Estimated by a model fitted to DFT

B4 ZnO, S-for-O substitution complexed with an As-for-Zn substitution (S_{O}–As_{Zn}); surrogate HSE06 (remark: shallow levels aren't counted); transition level above valence band (+3/+2): 1.11 eV
cubic BAs (F-43m, No. 216), F in an interstitial position complexed with a Si-for-As substitution (F_{i}–Si_{As}); ML-predicted HSE06 (remark: shallow levels aren't counted); transition level above valence band (0/-2): 1.25 eV